Machine-learning estimates, not calculations

compound	method	remark	result
Pt(001) on NaF(110) (rock salt structure)	ML-predicted r²SCAN+rVV10	this method failed a lab check: a work of adhesion's change between two substrates	work of interfacial separation per unit area 0.66 J/m^2
fcc platinum (100) on a pyrite-type copper disulfide (100) substrate	ML-predicted r²SCAN+rVV10	-	interface separation energy 2.36 J/m^2
hexagonal Ti2AlC (0001) on a cubic strontium fluoride (111) substrate	ML-predicted r²SCAN+rVV10	this method failed a lab check: work of separation	interface separation energy 0.9 J/m^2
α-W (100) on a rock-salt mercury polonide (100) substrate	ML-predicted r²SCAN+rVV10	-	interface separation energy 3.09 J/m^2
monoclinic Pd5B2 (201) on a cubic AuZn (100) substrate	ML-predicted r²SCAN+rVV10	-	interface separation energy 3.21 J/m^2
iridium (001)/zinc blende-structured boron nitride (110)	ML-predicted r²SCAN+rVV10	this method failed its lab check	work of interfacial separation per unit area 2.48 J/m^2
fluorite-type nickel disilicide (111) on a tetragonal chromium dioxide (100) substrate	ML-predicted r²SCAN+rVV10	-	interface separation energy 1.94 J/m^2
orthorhombic ScAlN2 (110) [wurtzite (10-10)] on a cubic magnesium stannide (110) substrate	ML-predicted r²SCAN+rVV10	-	interface separation energy 2.07 J/m^2
α-Ga (111) on a hexagonal indium nitride (11-20) substrate	ML-predicted r²SCAN+rVV10	this method failed a lab check: work of separation	interface separation energy 2.02 J/m^2
C49 zirconium disilicide (001) on an orthorhombic InSbS3 (001) substrate	ML-predicted r²SCAN+rVV10	this method failed a lab check: work of separation	interface separation energy 0.9 J/m^2
orthorhombic Pd2B (110) on a fcc platinum (100) substrate	ML-predicted r²SCAN+rVV10	-	interface separation energy 3.61 J/m^2
R-3 SbI3(01-12) on P-421m BaSe3(100)	ML-predicted r²SCAN+rVV10	-	interface separation energy 0.48 J/m^2
Pm-3m KHgF3(110) on R3c ZnSnO3(11-20)	ML-predicted r²SCAN+rVV10	-	interface separation energy 1.43 J/m^2
orthorhombic chromium monoboride (010) on a cubic MgRh2O4 (110) substrate	ML-predicted r²SCAN+rVV10	this method failed a lab check: work of separation	interface separation energy 3.75 J/m^2
γ′-Cu3Al (100) on a fcc copper (100) substrate	ML-predicted r²SCAN+rVV10	-	interface separation energy 3.19 J/m^2
hexagonal zirconium diboride (10-11) on a cubic xenon (110) substrate	ML-predicted r²SCAN+rVV10	this method failed a lab check: work of separation	interface separation energy 0.31 J/m^2